Machine-learning estimates (not calculations):

cubic Y₃Ru₄Ge₁₃ in Pm3̄n, #223 by ML-r2SCAN meta-GGA -> Debye temperature 370 K
monoclinic Sc₂Au₂SeS₃ in Cm, #8 by ML-r2SCAN meta-GGA -> Debye temperature 218 K
Sr2PtRe7 in P-4m2 by ML-r2SCAN meta-GGA -> Debye temperature 272 K
hexagonal Sc₂InN in P6₃/mmc, #194 by ML-r2SCAN meta-GGA -> Debye temperature 482 K
Pt5Zr7 in Amm2 by ML-r2SCAN meta-GGA -> Debye temperature 247 K
monoclinic ZrIrBa in C2/m, #12 by ML-r2SCAN meta-GGA -> Debye temperature 144 K
tetragonal Sc₂ZrAl₃ in P4/mmm, #123 by ML-r2SCAN meta-GGA -> Debye temperature 444 K
Zr5U3Se in P63/mcm by ML-r2SCAN meta-GGA -> Debye temperature 260 K
cubic MnPdIn in F4̄3m, #216 by ML-r2SCAN meta-GGA -> Debye temperature 226 K
tetragonal K₂MgB₄N₄H₂₀ in I4₁/a, #88 by ML-r2SCAN meta-GGA -> Debye temperature 342 K
orthorhombic Rh₂In₃As in Fmm2, #42 by ML-r2SCAN meta-GGA -> Debye temperature 263 K
Ga7H4Se7S12 in Cmcm by ML-r2SCAN+rVV10 -> Debye temperature 205 K